# Approximate values from a learned model for real and hypothetical materials

[ML-r²SCAN] Sc6Ge2AuSe3 (space group C2/m): fraction of daylight transmitted by a 10-nm-thick film = 36.1 %
[ML-r²SCAN] KRu2P2 (space group I4/mmm), (103) surface: mean tensile surface stress (τ_11 + τ_22)/2 = 0.39 N/m